## CaZrScInN4 (space group C2)
ML-r²SCAN results
mean linear thermal expansion at 300 K: 9.2 ppm/K

## lanthanum tungsten oxide LaWO4 (space group P2/c)
ML-r²SCAN+U results
mean linear thermal expansion at 300 K: 7.0 ppm/K

## Ta6SbTe2S8 (space group R3)
ML-r²SCAN results
mean linear thermal expansion at 300 K: 8.2 ppm/K

## Ti-Fe-Ga compound TiFe4Ga (space group F-43m)
ML-r²SCAN, quasi-harmonic to first order results
mean linear thermal expansion at 300 K by r2SCAN: 12.3 10⁻⁶/K

## ordered Mg0.5Zn0.5S (space group Iba2)
ML-r²SCAN+rVV10 results
mean linear thermal expansion at 300 K: 5.7 ppm/K

## V8Ni7B8Rh (space group Pnma)
ML-r²SCAN, quasi-harmonic to first order results
mean linear thermal expansion at 300 K by r2SCAN: 7.3 10⁻⁶/K

## Cr-Rh compound Cr3Rh5 (space group Cmmm)
ML-r²SCAN, quasi-harmonic to first order results
mean linear thermal expansion at 300 K by r2SCAN: 10.0 10⁻⁶/K

## strontium lanthanum gallate (space group Pnma)
ML-r²SCAN, quasi-harmonic to first order results
mean linear thermal expansion at 300 K by r2SCAN: 7.3 10⁻⁶/K

## Sc5Ga3C (space group P63/mcm)
ML-r²SCAN results
mean linear thermal expansion at 300 K: 11.0 ppm/K

## chromium iron platinum nitride CrFe2PtN (space group P4mm)
ML-r²SCAN, quasi-harmonic to first order results
mean linear thermal expansion at 300 K by r2SCAN: 9.3 10⁻⁶/K

## cesium dysprosium cadmium telluride CsDyCdTe3 (space group Cmcm)
ML-r²SCAN+rVV10, quasi-harmonic to first order results
mean linear thermal expansion at 300 K by r2SCAN: 20.2 10⁻⁶/K

## mercury beryllium sulfide Hg3BeS4 (space group I-42m)
ML-r²SCAN, quasi-harmonic to first order results
mean linear thermal expansion at 300 K by r2SCAN: 6.7 10⁻⁶/K

## Ag2MgGeSe4 (space group I-4)
ML-r²SCAN results
mean linear thermal expansion at 300 K: 5.8 ppm/K

## scandium chromium oxide Sc6CrO12 (space group P-421c)
ML-r²SCAN results
mean linear thermal expansion at 300 K: 9.3 ppm/K

## aluminum rhodium sulfide AlRhS2 (space group R-3m)
ML-r²SCAN, quasi-harmonic to first order results
mean linear thermal expansion at 300 K by r2SCAN: 9.0 10⁻⁶/K

## Zr2Zn4Cu3Ge2Pd3 (space group I4/mmm)
ML-r²SCAN results
mean linear thermal expansion at 300 K: 14.3 ppm/K